* C₁₀H₉N₃O₂S₂ in P1̄: ML-r²SCAN electronic contribution to the dielectric constant from r2SCAN 3.28